Machine-learning estimates (not calculations)

Q: What does ML-r2SCAN+rVV10 with HSE06 band edges give for Os (0001) on a LaAlO3 (10−14) (rhombohedral perovskite structure) substrate?
A: The Schottky barrier height for electrons is 1.89 eV.

Q: What does ML-r2SCAN+rVV10 with HSE06 band edges give for Li (110) on a Li2O (111) (antifluorite structure) substrate?
A: The Schottky barrier height for electrons is 3.09 eV.

Task: estimate the ML-r2SCAN+rVV10 with HSE06 band edges result for Al(001) on Sr-ended SrHfO3(010) (orthorhombic perovskite structure).
Answer: Schottky barrier height for electrons 1.44 eV

Task: estimate the ML-r2SCAN+rVV10 with HSE06 band edges result for CuPd(110) on MgTiO3(10−14) (ilmenite structure).
Answer: Schottky barrier height for electrons 1.49 eV